compound & space group & case & theory & remark & result \\
\hline
CrAgAl2 & P4mm & - & ML-DFT (r2SCAN) & - & E$_{form}$ -0.07 eV per atom \\
SrRuO$_3$ & C2/m, #12 & - & ML-DFT (r2SCAN) & - & static k value 16.4 \\
LaInO$_3$/BaHf$_{0.5}$Sn$_{0.5}$O$_3$ interface on a (001) KNbO$_3$ substrate & - & - & an ML model of a dielectric-dependent hybrid+SOC & this method failed a lab check & conduction-band offset (second layer minus the first layer) 1.28 eV \\
Fe(110) bonded to LaAlO$_3$(10$\bar{1}$4) (rhombohedral perovskite type) & - & - & ML-r2SCAN+rVV10 with HSE06 band edges & - & Schottky barrier to the conduction band 1.34 eV \\
Ge(SO$_3$)$_2$ & P2$_1$/c, #14 & point defect $\mathrm{Se_{O}}$ & ML-hybrid DFT (HSE06) & further charges may be stable & (−1/0) acceptor level above the valence band 4.40 eV \\
Pd & - & dilute As solute & ML-DFT (r2SCAN) & - & heat of solution ΔH$_{sol}$ from the pure element -0.95 eV \\
arsenopyrite-type RhSb$_2$ & - & - & ML-DFT (r2SCAN) & - & κ$_L$ (avg., isotopically pure, 300 K, r2SCAN-BTE) 16.2 W/(m K) \\
Y2Au on ZnO(0001) & - & - & ML-DFT (r2SCAN) & - & interface energy per unit area -5.98 J/m2 \\
CoAl(110) bonded to V-terminated V$_3$Si(001) (A15 type) & - & - & ML-r2SCAN+rVV10 & this method failed a lab check & separation work 4.00 J/m2 \\
La3Ac4Po8 & R-3m & (10-14) surface & ML-r2SCAN+rVV10 & - & surface energy σ 0.52 J/m2 \\
SbNOF6(01-1) surface & P1 & - & ML-r2SCAN+rVV10 & - & surface energy σ 0.20 J/m2 \\
Hf$_{0.43}$Ta$_{0.31}$Mg$_{0.26}$O$_{1.895}$ glass & - & - & ML-r2SCAN+rVV10 & a learned potential made the glass & energy of formation -3.35 eV per atom \\
K$_2$UO$_4$ & I4/mmm, #139 & O diffusing interstitially, path: the easiest & ML-r2SCAN on a learned potential's paths & - & migration energy ΔE$_m$ 1.40 eV \\
Si$_{0.47}$Hf$_{0.46}$Y$_{0.07}$O$_{1.965}$ glass & - & - & ML-DFT (r2SCAN) & a learned potential made the glass & static dielectric constant ε$_0$ 9.9 \\
ZnCd$_{12}$Hg$_3$Te$_{16}$ & C2, #5 & - & ML-r2SCAN+rVV10 & - & shear modulus of elasticity 13.8 GPa \\
C7H7MnN7O & Cc & - & ML-DFT (r2SCAN) & without LO-TO splitting & highest Γ-point phonon frequency 3250 cm⁻¹ \\